# Values estimated by a neural network for real and hypothetical materials (not calculations)

Calculations on Cd(0001) on Al-ended Ti3AlC2(0001) (312 MAX structure) with ML-r2SCAN+rVV10 (remark: this method failed a lab check) yield a work of separation of 1.42 J/m².
Calculations on Y3Sc5Ni8 [Pm-3m] with ML-r²SCAN yield a plasma frequency of 5.39 eV.